ML-DFT (r2SCAN) gives PtW4 in No. 166 a bulk modulus of 313 GPa.
ML-DFT (r2SCAN) predicts that amorphous silicon strontium oxynitride (Sr/(Si+Sr) = 0.33, N/(N+O) = 0.14) (remark: a learned potential made the glass) has a predicted gap with tail states of 3.6 eV.